Estimated by a model fitted to DFT

## SiC (space group P63mc), O migration by the interstitial mechanism, 4H, charge +2
ML-estimated hybrid DFT (HSE06) results
migration barrier: 3.09 eV